Machine-learning estimates, not calculations

ML-r²SCAN+rVV10 run on hexagonal CdSe (10-10) with a Cu (100) overlayer (remark: this method failed a lab check: work of separation) finished: W_sep = 1.23 J/m^2
ML-r²SCAN+rVV10 run on Cmcm Y3Ge4(001) on I4/mmm Ba4Sb2O(001) (remark: this method failed a lab check: work of separation) finished: W_sep = 1.1 J/m^2
ML-r²SCAN+rVV10 run on MgAu (111) with a SrTl (100) overlayer finished: W_sep = 1.88 J/m^2
ML-r²SCAN+rVV10 run on I41/amd TaBO4(110) on P312 SrGeTeO6(11-20) finished: W_sep = 1.61 J/m^2
ML-r²SCAN+rVV10 run on Sr3GeO (100) with a LaH2 (110) overlayer (remark: this method failed a lab check: work of separation) finished: W_sep = 1.12 J/m^2
ML-r²SCAN+rVV10 run on Mg3Sb2 (01-11) with a TiAl (110) overlayer (remark: this method failed a lab check: work of separation) finished: W_sep = 1.32 J/m^2
ML-r²SCAN+rVV10 run on Au (100) with a Pd3Te2 (010) overlayer finished: W_sep = 1.99 J/m^2
ML-r²SCAN+rVV10 run on BaCu2O2 (001) with a CuAu (001) overlayer (remark: this method failed a lab check: work of separation) finished: W_sep = 1.74 J/m^2